Values estimated by a neural network:

Calculations on CaSrMo2O8 (space group #119) with ML-r²SCAN yield a hole effective mass m_p* of 4.9 m0.
Calculations on Rb2CuCoBr6 (space group P-1) with ML-r2SCAN+U+rVV10 yield a hole effective mass m_p* of 1.14 m0.
Calculations on C13H9FN4O4 (space group #2) with ML-r2SCAN+rVV10 yield a hole effective mass m_p* of 9.1 m0.
Calculations on Mg7NbSi2N9 (space group #11) with ML-r²SCAN yield a hole effective mass m_p* of 1.46 m0.
Calculations on Cs24Na2CaBr30 (space group Cc) with ML-r2SCAN+rVV10 yield a hole effective mass m_p* of 13.7 m0.
Calculations on TiMnZn2Cu2S6 (space group #11) with ML-r²SCAN yield a hole effective mass m_p* of 1.84 m0.
Calculations on Mg3ScN3 (space group P-31m) with ML-r²SCAN yield a hole effective mass m_p* of 0.96 m0.
Calculations on ZrPt2O6 (space group #162) with ML-r²SCAN yield a hole effective mass m_p* of 2.80 m0.
With ML-r2SCAN+U+rVV10, we obtain for Na2SnI4 (space group #121) a hole effective mass m_p* of 0.61 m0.
With ML-r²SCAN, we obtain for RbY(SeO3)2 (space group #62) a hole effective mass m_p* of 2.81 m0.
Calculations on C18H10Cl8CuF4P2Te2 (space group #2) with ML-r2SCAN+rVV10 yield a hole effective mass m_p* of 8.9 m0.
Calculations on Ba4CuTi3O12 (space group #2) with ML-r2SCAN+U yield a hole effective mass m_p* of 3.4 m0.